Formula, Space group, Theory, Remark, Result
Ta3N2, R-3m, ML-DFT (PBEsol), -, formation enthalpy -1.09 eV atom⁻¹
ZnSrSiO4(10-10) surface, "P6_3, no. 173", ML-r2SCAN meta-GGA, -, VBM depth below vacuum 5.61 eV
N, "P-3m1, no. 164", "ML-r2SCAN+rVV10, quasi-harmonic to first order", -, αV/3 at 300 K (r2SCAN) 31.6 ppm/K
"Fm-3m Ir(110)/Fd-3m C(111), lattice match 2", -, ML-r2SCAN+rVV10, this method failed a lab check, work of separation 5.69 J m⁻²
crystalline TaVN2 deposited on a-Al2O3, -, ML-r2SCAN meta-GGA, a learned potential made the glass; this method failed a lab check, effective workfunction Φ_eff 3.42 eV
PdBi2 on c-BN(001), -, ML-r2SCAN with HSE06 band edges, this method failed a lab check, n-type Schottky barrier 2.94 eV
Mo15H14F3P3O3, "P-1, no. 2", ML-r2SCAN+rVV10, -, electron effective mass m* 4.4 m_e
CuIn7YP9S13, "P-1, no. 2", ML-r2SCAN+D4, -, B0 32.3 GPa
K(110) in contact with rock salt-type TaN(001), -, ML-r2SCAN+rVV10, this method failed a lab check, work of separation 0.60 J m⁻²
Re3Ru deposited on a-HfO2, -, ML-r2SCAN meta-GGA, a learned potential made the glass; this method failed a lab check, effective workfunction Φ_eff 4.18 eV
ZnO(0001)–Mo2C interface, -, ML-r2SCAN meta-GGA, -, energy per unit interface area 0.29 J m⁻²
AlGaAs2(001)–Ba interface, -, ML-r2SCAN meta-GGA, -, energy per unit interface area -1.98 J m⁻²
Ge(100)–ScB12 interface, -, ML-r2SCAN with HSE06 band edges, this method failed a lab check, n-type Schottky barrier 0.45 eV
Fe8CuBa7As16O44, "P1, no. 1", ML-HSE06 hybrid DFT, -, formation enthalpy -1.72 eV atom⁻¹
amorphous Fe68Zr21Al11, -, ML-r2SCAN meta-GGA, a learned potential made the glass, energy of formation from the elements 0.00 eV atom⁻¹
In2CuMg(111) surface, "P4/mmm, no. 123", an ML model of the study of adsorption in HSE06 (starting from r2SCAN's structures), -, adsorption energy E_ads of CO calculated with the HSE06 hybrid functional -0.44 eV